Estimates, from a fitted model

For each compound: ML-estimated modulus of rigidity [GPa]; ML-estimated formation enthalpy [eV per atom]
Ti$_{2.97}$Ru$_{0.03}$Al$_{1.1}$C$_{1.8}$: 123 -0.8
Mg$_{3}$Gd$_{9}$ScO$_{18}$: 72 -3.7
Ta3P4: 96 -0.9
Ti0.7Ga0.3: 61 -0.36
Cs$_{3}$Sb$_{3}$PdSe$_{7}$: 9.2 -0.70
ScGe2F7: 14.5 -2.9
V$_{3}$Co$_{5}$: 80 -0.14
Si$_{0.97}$Ge$_{0.03}$: 62 -0.06
AlB$_{6}$: 122 -0.02
La$_{2}$Zr$_{2}$NiO$_{8}$: 75 -3.4
AlRh$_{12}$: 140 -0.14
FeMo0.97Sc0.03Zr: 56 -0.17
Ti0.8Nd0.2B1.97: 217 -0.9
Zr$_{3.74}$Sn$_{0.26}$: 37.9 -0.20
Hf$_{0.0455}$Zr$_{0.8636}$B$_{2}$: 232 -1.1
K$_{0.01}$Na$_{1.99}$Mg$_{5}$P$_{4}$O$_{16}$ (P$\bar{1}$): 55 -2.9
Mn$_{2}$O: 63 -1.2
AgNi$_{2}$NO$_{4}$: 30.9 -0.69
Cu$_{0.204}$Ni$_{0.816}$O$_{2}$: 52 -0.78
Y$_{2}$Si$_{3}$ZnO$_{10}$: 60 -3.3
Ni$_{4}$Sb$_{5.8}$Sn$_{6.2}$: 43.1 -0.23
RbSrCl₃: 10.5 -2.6
Mo$_{5}$GeB$_{2}$: 139 -0.36
Mg2.97Be0.03Sb0.995Bi0.995Te0.01: 15.1 -0.42